Compound, Space group, Functional, Optical permittivity ε_opt
RhAsO₃, "Pna2₁, #33", ML-r²SCAN, 7.04
LuGdCaO₄, "Imma, #74", ML-HSE06, 3.46
Ta₃HfO₉, "Cc, #9", ML-HSE06, 5.72
TaGaSr₂O₆, "I4/m, #87", ML-r2SCANh, 4.03
In₅As₂PSe₃, "P2₁, #4", ML-r²SCAN, 8.8
Ga₂AuLiO₄, "P3̄m1, #164", ML-HSE06, 5.02
LiNa2SbSeS3, Pmn21, ML-r²SCAN, 4.15
Th2N2Se, P-3m1, ML-HSE06, 7.17
Na₃AsOS₃, "Cmc2₁, #36", ML-HSE06, 3.46
La₆Ba₄O₁₃, "Iba2, #45", ML-r²SCAN, 3.96
ordered Ba₀.₂₅Sr₀.₇₅Ni₂S₃, "C2/c, #15", ML-HSE06, 6.84
TlCa3MnFeSi4O14, P1, "ML-HSE06, on the structure from r2SCAN+U", 3.12